Surrogate-model predictions

orthorhombic barium iodide (001) with a rhombohedral perovskite praseodymium aluminate (0001) overlayer was studied in ML-predicted r2SCAN+rVV10, where its work of separation equals 0.8 J/m².
Within ML-predicted r2SCAN+rVV10, cubic yttrium dihydride (111) with a cubic TbHg(110) overlayer is found to have a work of separation of 1.6 J/m².
Within ML-predicted r2SCAN+rVV10, β-Co(111) with an orthorhombic Pt$_2$Ge$_3$(001) overlayer is found to have a work of separation of 3 J/m².
Within ML-predicted r2SCAN+rVV10, cubic ScPd$_3$(100) with an orthorhombic platinum digermanide (101) overlayer is found to have a work of separation of 3.1 J/m².
Within ML-predicted r2SCAN+rVV10, I4/mmm NbPd3(001) on Cmcm ZrGe2(010) is found to have a work of separation of 4.7 J/m².
Within ML-predicted r2SCAN+rVV10, hexagonal tantalum diboride (0001) with a FeB-type zirconium monogermanide (110) overlayer is found to have a work of separation of 3.6 J/m².
cubic Laves phase YPt$_2$(110) with a cubic ZrRh$_3$(110) overlayer was studied in ML-predicted r2SCAN+rVV10, where its work of separation equals 4.4 J/m².
tetragonal Nb$_3$Si(100) with a face-centered cubic gold(111) overlayer was studied in ML-predicted r2SCAN+rVV10, where its work of separation equals 3.4 J/m².
Within ML-predicted r2SCAN+rVV10, cubic yttrium antimonide (100) with a fcc copper(100) overlayer is found to have a work of separation of 1.8 J/m².
the cerium(001)/La-terminated lanthanum oxyorthosilicate (010) interface was studied in ML-predicted r2SCAN+rVV10 (remark: this method failed a lab check: a work of adhesion's change between two substrates), where its work of separation equals 1.5 J/m².
the scandium(0001)/Hf-terminated strontium hafnate (101) interface was studied in ML-predicted r2SCAN+rVV10 (remark: this method failed a lab check: a work of adhesion's change between two substrates), where its work of separation equals 1.9 J/m².
rhombohedral aluminum carbide (0001) with a WC-type zirconium monotelluride (11$\bar{2}$0) overlayer was studied in ML-predicted r2SCAN+rVV10 (remark: this method failed a lab check: work of separation), where its work of separation equals 0.8 J/m².
Within ML-predicted r2SCAN+rVV10, cubic copper niobium sulfide (110) with a face-centered cubic rhodium(110) overlayer (remark: this method failed a lab check: work of separation) is found to have a work of separation of 2.5 J/m².
tetragonal lanthanum copper oxyselenide (101) with a tetragonal zirconium trialuminide (001) overlayer was studied in ML-predicted r2SCAN+rVV10 (remark: this method failed a lab check: work of separation), where its work of separation equals 1.4 J/m².
rhombohedral RbTmO$_2$(0001) with an orthorhombic perovskite SrNbO$_3$(010) overlayer was studied in ML-predicted r2SCAN+rVV10 (remark: this method failed a lab check: work of separation), where its work of separation equals 0.3 J/m².
rhombohedral Ti$_8$C$_5$(0001) with a cubic LaRh$_2$(111) overlayer was studied in ML-predicted r2SCAN+rVV10, where its work of separation equals 3.2 J/m².
Within ML-predicted r2SCAN+rVV10, the rhenium(0001)/B-terminated hafnium diboride (0001) interface (remark: this method has passed no lab check, and failed one on pairs that react) is found to have a work of separation of 5.6 J/m².
pyrite copper disulfide (110) with a cubic HfRu(110) overlayer was studied in ML-predicted r2SCAN+rVV10, where its work of separation equals 3.6 J/m².
P-62m Pd2Si(10-10) on P21/c PrCuS2(001) was studied in ML-predicted r2SCAN+rVV10 (remark: this method failed a lab check: work of separation), where its work of separation equals 1.6 J/m².
Within ML-predicted r2SCAN+rVV10, hexagonal cadmium selenide (11$\bar{2}$0) with a cubic Laves phase ZrW$_2$(110) overlayer (remark: this method failed a lab check: work of separation) is found to have a work of separation of 2.4 J/m².
Within ML-predicted r2SCAN+rVV10, monoclinic molybdenum dioxide (100) with an orthorhombic CaAg(001) overlayer is found to have a work of separation of 1.8 J/m².
tetragonal copper dialuminide (110) with a cubic LaMg$_2$(111) overlayer was studied in ML-predicted r2SCAN+rVV10, where its work of separation equals 2.3 J/m².
rhombohedral KHoS$_2$(10$\bar{1}$4) with a B1 magnesium oxide (100) overlayer was studied in ML-predicted r2SCAN+rVV10, where its work of separation equals 0.6 J/m².
Within ML-predicted r2SCAN+rVV10, the beryllium(0001)/Si-terminated pentamolybdenum trisilicide (110) interface (remark: this method has passed no lab check, and failed one on pairs that react) is found to have a work of separation of 2.3 J/m².